Machine-learning estimates, not calculations

With ML-predicted HSE06 hybrid DFT, we obtain for the F<sub>i</sub>–Cu<sub>i</sub> center in monoclinic HfO<sub>2</sub> (remark: shallow levels aren't counted) a transition level ε(2+/+) measured from the VBM of 0.99 eV.